# Learned estimates of DFT results for real and hypothetical materials (not simulated directly)

LaHfCo2Ni8 (P6/mmm) by ML-PBEsol => shear modulus 79 GPa
a-Si0.42Zn0.36Ti0.12Ta0.1O1.69 by ML-r2SCAN with HSE06's shift (remark: a learned potential made the glass; this method failed a lab check) => predicted Tauc gap 4.5 eV
interface of Ga0.5625In0.4375As with In0.5Al0.5As0.0625P0.9375, pseudomorphic on GaP0.875Sb0.125(001) by ML-HSE06 + spin-orbit coupling (remark: this method failed a lab check) => hole barrier from the first layer into the second 0.9 eV
ScRh3 contact on BeTe(001) by ML-r2SCAN with HSE06 band edges (remark: this method failed a lab check) => electron barrier 1.8 eV
SrPd2SnSb (P4/nmm) by ML-r²SCAN => shear modulus 24 GPa
K2O(111) on CrN(100) by ML-r2SCAN+rVV10 (remark: this method failed a lab check) => work of separation 0.5 J/m²
Na5CaCeF11 (I-4m2, tetragonal) by ML-HSE06 => predicted band gap 4.9 eV
amorphous Y58Mg42 oxide by ML-r2SCAN+rVV10 (remark: a learned potential made the glass) => formation energy -3.4 eV/atom
CaPd2Sb2 (I4/mmm), (104) surface by ML-r²SCAN => surface energy 0.6 J/m²
P-43m Cu3TaTe4(110) on F-43m CdSe(110) by ML-r2SCAN+rVV10 with HSE06 band edges => valence offset (film less substrate) 1.0 eV
Zn3Te4 (C2/c, monoclinic), (110) surface plane by ML-r²SCAN => adsorption energy of OOH by r2SCAN 4.1 eV
Sr2PdAgIn4 (Amm2, orthorhombic), (111) surface plane by ML-r²SCAN => surface energy 0.7 J/m²